Machine-learning estimates, not calculations

surrogate HSE06 hybrid DFT run on MgO (space group Fm-3m), F on O's site next to Fe on Mg's site finished: binding energy (positive if they attract) (Fermi level at the valence band's top) = -1.05 eV
ML-estimated HSE06 hybrid DFT run on HfSiO4 (space group I41/amd), Cl on O's site next to Mn on Hf's site (remark: shallow levels aren't counted) finished: transition level above valence band (-3/-4) = 7.1 eV